Surrogate-model predictions for known or invented materials (not calculations):

When hexagonal Ge3 Hf5 (P63/mcm, no. 193) is calculated with ML-PBEsol, the formation energy is -0.75 eV per atom. We ran ML-r2SCAN with HSE06 band edges on a germanium-on-sodium antisite in tetragonal Ge1 Mg1 Na2 O4 (I-42m, no. 121) (remark: further charges may be stable) and found that its transition level above valence band (+1/0) is 4.44 eV. When I4/mcm Ni2B(110) on Pnma SrCO3(100) is calculated with ML-r2SCAN+rVV10 with HSE06 band edges (remark: this method failed a lab check), the electron barrier is 2.74 eV. When the 1L-PbI2/Sb (0001) interface is calculated with ML-r2SCAN+rVV10, the unrelaxed work of separation is 0.19 J/m².